Crystal  Functional  Work of separation without relaxation [J m-2]
monolayer α-In2Se3 (tetrahedral In down) on TiN(110)  ML-r2SCAN+rVV10  2.77